Estimates for ideal, clean interfaces

compound & functional & remark & ideal work of separation [J/m²] \\
\hline
Pnma GdGaO3 (100) deposited on P63mc ZnO (10-10) & estimated r2SCAN+rVV10 & - & 1.96 \\
interface between Pt (111) and NbO (110) & estimated r2SCAN+rVV10 & this method has passed no lab check, and failed one on pairs that react & 3.92 \\
Pm-3m ScPd3 (111) deposited on Fm-3m Tl2PtCl6 (100) & estimated r2SCAN+rVV10 & this method failed a lab check: work of separation & 0.87 \\
I4/mmm Mn2Au (001) deposited on I4/mmm Ca4Sb2O (001) & estimated r2SCAN+rVV10 & this method failed a lab check: work of separation & 1.33 \\
P4/nmm TaMoN (001) deposited on Pmmn Ag3Sn (001) & estimated r2SCAN+rVV10 & - & 1.3 \\
Pnma GdAlO3(100) on F-43m ZnTe(110) & estimated r2SCAN+rVV10 & - & 0.42 \\
Fm-3m Cu (100) deposited on F-43m BP (110) & estimated r2SCAN+rVV10 & this method failed a lab check: work of separation & 2.38 \\
P63mc CdBr2(0001) [4H polytype] on C2/c NdNbO4(22-1) & estimated r2SCAN+rVV10 & - & 0.39 \\